Properties predicted by machine learning for known or invented materials (not first-principles results).

[ML-r2SCAN+rVV10] Au(001) bonded to HfSi₂(111) (remark: this method failed a lab check): work of separation = 2.52 J/m²
[ML-r2SCAN+rVV10] Ni(111) on Ti-ended Ti2AlC(0001) (211 MAX structure) (remark: this method failed a lab check): work of separation = 5.44 J/m²
[ML-r2SCAN+rVV10] NiAl(110) bonded to Nb-terminated NbB₂(0001) (remark: this method failed a lab check): work of separation = 4.38 J/m²
[ML-r2SCAN+rVV10] Bi(0001) bonded to Pt-terminated PtCoO₂(0001) (remark: this method failed a lab check): work of separation = 2.80 J/m²
[ML-r2SCAN+rVV10] Ni(111) on TaN-ended Ta2N(11−21) (ε-Fe2N structure) (remark: this method failed a lab check): work of separation = 4.44 J/m²
[ML-r2SCAN+rVV10] TiN(001) bonded to LaScO₃(100) (remark: this method failed a lab check): work of separation = 1.30 J/m²
[ML-r2SCAN+rVV10] Cu(111) bonded to HfSiO₄(101) (remark: this method failed a lab check): work of separation = 1.09 J/m²
[ML-r2SCAN+rVV10] RuAl(110) bonded to Na₂O(111) (remark: this method failed a lab check): work of separation = 0.61 J/m²
[ML-r2SCAN+rVV10] RuAl(110) bonded to VN(001) (remark: this method failed a lab check): work of separation = 2.50 J/m²
[ML-r2SCAN+rVV10] Sn(100) bonded to AlF₃(11−20) (remark: this method failed a lab check): work of separation = 0.23 J/m²
[ML-r2SCAN+rVV10] Hf(0001) bonded to N-terminated Ta₂N(−12−11) (remark: this method failed a lab check): work of separation = 4.38 J/m²
[ML-r2SCAN+rVV10] Pb(111) bonded to LaOCl(001) (remark: this method failed a lab check): work of separation = 0.26 J/m²
[ML-r2SCAN+rVV10] Ir(111) on Nb-ended Nb2AlC(0001) (211 MAX structure) (remark: this method failed a lab check): work of separation = 6.32 J/m²
[ML-r2SCAN+rVV10] In(101) bonded to Al-terminated Ti₂AlC(0001) (remark: this method failed a lab check): work of separation = 1.49 J/m²
[ML-r2SCAN+rVV10] Pb(001) bonded to WSi₂(001) (remark: this method failed a lab check): work of separation = 1.39 J/m²
[ML-r2SCAN+rVV10] CuAu(101) bonded to IrO₂(100) (remark: this method failed a lab check): work of separation = 2.07 J/m²
[ML-r2SCAN+rVV10] Rh(111) bonded to Nb₂C(01−12) (remark: this method failed a lab check): work of separation = 4.51 J/m²
[ML-r2SCAN+rVV10] CuAu(101) bonded to B-terminated ScB₂(11−21) (remark: this method failed a lab check): work of separation = 3.03 J/m²
[ML-r2SCAN+rVV10] Os(0001) bonded to MoB₂(01−12) (remark: this method failed a lab check): work of separation = 4.24 J/m²
[ML-r2SCAN+rVV10] Pb(001) bonded to Ti-terminated Ti₅Si₃(10−11) (remark: this method failed a lab check): work of separation = 1.91 J/m²
[ML-r2SCAN+rVV10] In(101) bonded to BaWO₄(101) (remark: this method failed a lab check): work of separation = 0.40 J/m²
[ML-r2SCAN+rVV10] Tl(0001) on BeO(11−20) (wurtzite structure) (remark: this method failed a lab check): work of separation = 0.35 J/m²
[ML-r2SCAN+rVV10] Cu(001) on GaPO4(01−12) (berlinite structure) (remark: this method failed a lab check): work of separation = 0.95 J/m²
[ML-r2SCAN+rVV10] Cd(0001) bonded to Mo-terminated Mo₃Si(001) (remark: this method failed a lab check): work of separation = 2.20 J/m²
[ML-r2SCAN+rVV10] CuPd(110) bonded to Ta₂B(101) (remark: this method failed a lab check): work of separation = 4.39 J/m²
[ML-r2SCAN+rVV10] Cd(0001) bonded to baddeleyite-type ZrO₂(111) (remark: this method failed a lab check): work of separation = 0.52 J/m²
[ML-r2SCAN+rVV10] Ni(111) bonded to TiC(110) (remark: this method failed a lab check): work of separation = 4.81 J/m²
[ML-r2SCAN+rVV10] RuAl(110) on ZrSiO4(101) (zircon structure) (remark: this method failed a lab check): work of separation = 1.40 J/m²
[ML-r2SCAN+rVV10] Cu₃Au(111) bonded to SrHfO₃(001) (remark: this method failed a lab check): work of separation = 1.11 J/m²
[ML-r2SCAN+rVV10] Pb(111) bonded to Sc₂Si₂O₇(111) (remark: this method failed a lab check): work of separation = 0.37 J/m²
[ML-r2SCAN+rVV10] Sn(100) bonded to VC(001) (remark: this method failed a lab check): work of separation = 1.10 J/m²
[ML-r2SCAN+rVV10] Pb(001) bonded to V₂O₅(001) (remark: this method failed a lab check): work of separation = 0.72 J/m²